Estimated by a model fitted to DFT

{"compound": "wurtzite GaN", "space_group": "P63mc", "system": "Mn on Ga's site next to Mn on Ga's site", "method": "ML-predicted HSE06", "remark": "shallow levels aren't counted", "transition level above valence band (+1/0) [eV]": 0.85}
{"compound": "alpha-calcium fluoride", "system": "(C_F–O_i) defect complex", "method": "ML-HSE06", "binding energy (positive if they attract) (Fermi level at the conduction band's bottom) [eV]": -1.12}
{"compound": "2H-molybdenum disulphide", "space_group": "P63/mmc, #194", "system": "(Re_Mo–Mn_i) defect complex", "method": "ML-estimated HSE06", "binding energy (positive if they attract) (Re_Mo(0) + Mn_i(+1) → Re_Mo–Mn_i(+1)) [eV]": 0.38}
{"compound": "β-gallium(III) oxide", "system": "pair made of K at an interstitial site and vanadium at an interstitial site", "method": "surrogate HSE06", "binding energy (positive if they attract) (Fermi level at mid-gap) [eV]": -0.58}
{"compound": "scandia", "space_group": "Ia-3, #206", "system": "B_i diffusion, bixbyite, charge state +1", "method": "ML-predicted r2SCAN", "migration barrier [eV]": 1.68}
{"compound": "magnesium oxide", "space_group": "Fm-3m, #225", "system": "(Na_Mg–Cu_i) defect complex", "method": "ML-HSE06", "binding energy (positive if they attract) (Fermi level at the conduction band's bottom) [eV]": -0.12}
{"compound": "4H-SiC", "space_group": "P63mc", "system": "K on Si's site next to Mg on Si's site", "method": "ML-HSE06", "binding energy (positive if they attract) (K_Si(-1) + Mg_Si(-1) → K_Si–Mg_Si(-2)) [eV]": 0.68}
{"compound": "zirconium nitride", "space_group": "Fm-3m, #225", "system": "N-vacancy-assisted migration of N-site Ga, rock-salt", "method": "ML-estimated r2SCAN", "migration barrier [eV]": 3.85}